Predictions of a model fitted to DFT for known or invented materials (not simulated directly):

Ni3Bi–a-Al2O3 interface; ML-r²SCAN (remark: a learned potential made the glass; this method failed a lab check); EWF: 4.22 eV
WTc–a-HfO2 interface; ML-r²SCAN (remark: a learned potential made the glass; this method failed a lab check); EWF: 3.99 eV
crystalline Ir3Hf–a-HfO2 interface, with 7 O/nm² at the interface; ML-r²SCAN (remark: a learned potential made the glass; this method failed a lab check); EWF: 5.22 eV
crystalline PdW–a-HfO2 interface; ML-r²SCAN (remark: a learned potential made the glass; this method failed a lab check); EWF: 4.32 eV
Mo3Ga–a-ZrO2 interface, with 4.5 O/nm² at the interface; ML-r²SCAN (remark: a learned potential made the glass; this method failed a lab check); EWF: 4.40 eV
Lu3In–a-HfSiO4 interface; ML-r²SCAN (remark: a learned potential made the glass; this method failed a lab check); EWF: 3.70 eV
InZr on amorphous Al2O3; ML-r²SCAN (remark: a learned potential made the glass; this method failed a lab check); EWF: 3.89 eV
crystalline W3Ru–a-ZrO2 interface, with 2 O/nm² at the interface; ML-r²SCAN (remark: a learned potential made the glass; this method failed a lab check); EWF: 4.23 eV